1. Al3 Ca2 Mn1 [#194]: ML-r2SCAN meta-GGA interband ε2 (5 eV) 5.72
2. Ga2 Pt1 Zn1 [#59]: ML-r2SCAN meta-GGA interband ε2 (5 eV) 7.42
3. Ba2AuZnC [P21/m]: ML-r2SCAN+rVV10 interband ε2 (5 eV) 4.52
4. P3Ga4 [C2/m]: ML-r2SCAN meta-GGA interband ε2 (5 eV) 12.7
5. Al1 Ca1 Mg1 Zr1 [#38]: ML-r2SCAN meta-GGA interband ε2 (5 eV) 5.67
6. Nb2 Sb1 Sn3 Zn4 [#115]: ML-r2SCAN meta-GGA interband ε2 (5 eV) 11.6
7. Ag5 Mg3 [#10]: ML-r2SCAN meta-GGA interband ε2 (5 eV) 2.69
8. SrLa2FeCu3Ni3Rh [R3m]: ML-r2SCAN meta-GGA interband ε2 (5 eV) 5.21